ML-r²SCAN+rVV10 gives the (110) surface plane of Tm$_{3}$N$_{4}$ in I4/mmm, #139 a vacuum work function of 2.99 eV. ML-r2SCAN gives the (114) surface of Cu3Au4Al in I4/mmm a vacuum work function of 4.93 eV. ML-r2SCAN gives a dilute Sn solute in Nb in P63/mmc a solution enthalpy referenced to the pure solute element of -0.89 eV. ML-r2SCAN predicts that CaRb2V4O12 in P4/nbm (remark: without LO-TO splitting) has a highest Γ-point phonon frequency of 999 1/cm.